Machine-learning estimates, not calculations

* YMg(111) (Pm-3m) on Pb(111) (Fm-3m): ML-predicted r2SCAN+rVV10 work of separation W_sep 2 J/m2